Surrogate-model predictions for materials that may not exist (not first-principles results)

We ran ML-r2SCAN+rVV10 on orthorhombic Ag4H3Br (#65) and found that its conduction-band effective mass is 0.30 m_e.
We ran ML-r2SCAN meta-GGA on amorphous Y40Sc38Si17Ti5 oxide (remark: a learned potential made the glass) and found that its formation energy per atom is -3.47 eV per atom.
When tetragonal Pt-Ga compound PtGa(112) (#123) is calculated with ML-r2SCAN meta-GGA, the electron work function is 4.65 eV.
We ran ML-r2SCAN meta-GGA on tetragonal titanium nickel oxide TiNiO2 (#139) and found that its formation enthalpy is -2.12 eV per atom.
We ran ML-r2SCAN+rVV10 on monoclinic Cu3Hg3I5Cl(10-1) (#6) and found that its surface energy σ is 0.18 J m⁻².
We ran ML-r2SCAN meta-GGA on orthorhombic Pd-Cu-Al compound Pd3CuAl4 (#69) and found that its shear modulus of elasticity is 59 GPa.
When monolayer MoSi2N4 on TiC(100) is calculated with ML-r2SCAN+rVV10, the rigid work of separation is 0.39 J m⁻².
We ran ML-r2SCAN meta-GGA on orthorhombic Sc-In-Ga compound Sc6InGa5 (#71) and found that its bulk modulus is 81 GPa.